Surrogate-model predictions for real and hypothetical materials.

## orthorhombic Zn6Cu3O6(BO3)2 in Cmmm
ML-hybrid DFT (HSE06) results
predicted bandgap energy: 3.07 eV

## trigonal MgNb8GeSe8 in P-3m1
ML-r2SCAN+D4 results
shear modulus μ: 41.2 GPa

## orthorhombic Zr3Zn2Al3 in Cmcm
ML-DFT (r2SCAN) results
formation energy from the elements: -0.48 eV per atom

## Ti3Mg in Pmmn, neutral Mg vacancy, Mg-rich
ML-DFT (r2SCAN) results
formation enthalpy: 2.02 eV

## monoclinic W3Te5S5 (001) surface in P2_1
ML-r2SCAN+rVV10 results
ionization potential: 4.90 eV

## orthorhombic RuWO4 (001) surface in P2_12_12
ML-DFT (r2SCAN) results
ionization potential: 5.32 eV

## trigonal MoOS in P-3m1
ML-r2SCAN+rVV10 results
average lattice thermal conductivity κ_L at 300 K without isotope scattering (Boltzmann transport equation, r2SCAN): 94 W/m·K

## monoclinic Cu3Co(NbO4)4 in Pm
ML-DFT (r2SCAN) results
predicted bandgap energy: 0.31 eV